Formula  Space group  Case  Functional  Result
AlSSi  No. 166  (0001)-oriented surface  an ML model of the study of adsorption in HSE06+D4 (starting from r2SCAN+rVV10's structures)  energy of adsorption of CO from the D4-corrected HSE06 hybrid functional -0.04 eV
IrPd2  No. 20  (201)-oriented surface  an ML model of the study of adsorption in HSE06 (starting from r2SCAN's structures)  energy of adsorption of CO from the Heyd–Scuseria–Ernzerhof (HSE06) functional -2.26 eV